Surrogate-model predictions

[ML-r2SCAN+rVV10] Fm-3m Al(100) on Pm-3n V3Sn(100): work of separation W_sep = 3.02 J/m²
[ML-r2SCAN+rVV10] film of orthorhombic AuSn4(010) on hexagonal La(0001): work of separation W_sep = 2.72 J/m²
[ML-r2SCAN+rVV10] Co(0001) on TiAl-ended Ti3AlC(111) (antiperovskite structure) (remark: this method has passed no lab check, and failed one on pairs that react): work of separation W_sep = 4.65 J/m²
[ML-r2SCAN+rVV10] film of cubic RhSi(110) on tetragonal PdS(101) (remark: this method failed a lab check: work of separation): work of separation W_sep = 1.9 J/m²
[ML-r2SCAN+rVV10] Pm-3m BaSnO3(100) on P3121 BaZnO2(01-12): work of separation W_sep = 2 J/m²
[ML-r2SCAN+rVV10] film of monoclinic TiO(20-1) on monoclinic BiSe2(100) (remark: this method failed a lab check: work of separation): work of separation W_sep = 2.6 J/m²
[ML-r2SCAN+rVV10] Fm-3m PbS(100) on R-3m SrNiF6(11-20): work of separation W_sep = 0.97 J/m²
[ML-r2SCAN+rVV10] film of L12 Ni3Si(110) on hexagonal PdTe(10-10): work of separation W_sep = 2.7 J/m²